Approximate values from a learned model for possibly hypothetical materials (not simulated directly)

Calculations on double-layer ZrTeSe4 with ML-r2SCAN+rVV10 (remark: this method failed a lab check) yield a work of separation W_sep of 0.274 J m-2.